Estimates, from a fitted model

For each compound: ML-estimated band gap [eV]; ML-estimated bulk modulus [GPa]; ML-estimated formation enthalpy [eV/atom]; ML-estimated high-frequency permittivity
RbHoZnSe3, 2.5 29.2 -1.60 5.2
Mg₃As₀.₆₉P₁.₃₁, 1.5 56 -0.82 7.4
AgCdAs0.25Sb0.75S3, 2.0 36.3 -0.37 7.3
F₂O₆Se₂Tl₂Zr [Cmce], 3.9 34.0 -1.82 3.82
AsHfRbS₄, 2.1 23.3 -1.19 5.4
Ag₂O₇PdV₂, 1.7 70 -1.55 5.6
Sr0.14Eu0.86F2, 3.8 71 -4.13 2.37
BaOTeZn, 2.6 48.6 -1.87 5.6
Eu2CuGe2S6O, 2.0 53 -1.37 5.9
Ba₃Pr₀.₀₅B₀.₉₅O₃As, 2.1 44.2 -2.53 4.92
Ca0.17Sr1.83NiS6W, 1.1 59 -1.30 7.4
Zr₀.₁₂Ti₀.₈₈S₃, 1.1 47.1 -1.29 9.3
Li₃.₈₇Fe₁.₁₃TeO₆, 2.5 103 -1.93 3.89
PrSe₆Y₃ [P2₁/m], 1.7 64 -2.15 7.4
Cd₂Co₂O₅, 1.2 161 -1.27 5.9
Dy₀.₁₅Y₂.₈₅Fe₅O₁₂, 2.0 162 -2.59 4.79